Estimated by a model fitted to DFT

ML-estimated r²SCAN+rVV10 gives a RuAl(110) (Pm-3m)/Nb3Si2(100) (P4/mbm) junction a work of separation of 4.18 J/m².

ML-estimated r²SCAN+rVV10 predicts that a Cu2ZnSnSe4(001) (I-4)/SrTiO3(110) (Pm-3m) junction has a work of separation of 0.74 J/m².

ML-estimated r²SCAN+rVV10 gives Pm-3m Ti3InN(110) on P63/mmc Mg(0001) a work of separation of 2.15 J/m².

ML-estimated r²SCAN+rVV10 gives Fd-3m NdPt2(110) on P42/mnm NiF2(100) (remark: this method failed a lab check: work of separation) a work of separation of 1.62 J/m².

ML-estimated r²SCAN+rVV10 gives a Si3N4(0001) (P6_3/m)/Sb2Te3(0001) (R-3m) junction a work of separation of 0.97 J/m².

ML-estimated r²SCAN+rVV10 predicts that an Os(10-11) (P6_3/mmc)/BaAg5(11-21) (P6/mmm) junction has a work of separation of 2.93 J/m².

ML-estimated r²SCAN+rVV10 predicts that a HoMg(100) (Pm-3m)/La(0001) (P6_3/mmc) junction has a work of separation of 1.84 J/m².

ML-estimated r²SCAN+rVV10 predicts that Fd-3m YRh2(111) on P6/mmm ScB2(0001) has a work of separation of 5.67 J/m².

ML-estimated r²SCAN+rVV10 predicts that an In(001) (I4/mmm)/LiZnN(110) (F-43m) junction (remark: this method failed a lab check: work of separation) has a work of separation of 1.04 J/m².

ML-estimated r²SCAN+rVV10 predicts that a PdCoO2(0001) (R-3m)/Mo5Si3(100) (I4/mcm) junction has a work of separation of 5.32 J/m².

ML-estimated r²SCAN+rVV10 predicts that P63/mmc Os(0001) on Fm-3m LaTe(100) has a work of separation of 2.27 J/m².

ML-estimated r²SCAN+rVV10 predicts that I4/mmm TiH2(101) on Fm-3m Na2Se(111) (remark: this method failed a lab check: work of separation) has a work of separation of 0.32 J/m².

ML-estimated r²SCAN+rVV10 gives P21/m TaSe3(001) on Im-3m Nb(110) a work of separation of 2.62 J/m².

ML-estimated r²SCAN+rVV10 predicts that a TiAlN2(110) (P4/mmm) [rock salt (100)]/Ga(111) (Cmce) junction has a work of separation of 1.19 J/m².

ML-estimated r²SCAN+rVV10 predicts that a Ca4As2O(001) (I4/mmm)/BaSiF6(10-10) (R-3m) junction has a work of separation of 0.34 J/m².

ML-estimated r²SCAN+rVV10 gives a Pa(110) (I4/mmm)/Cs2PtCl6(111) (Fm-3m) junction (remark: this method failed a lab check: work of separation) a work of separation of 1.68 J/m².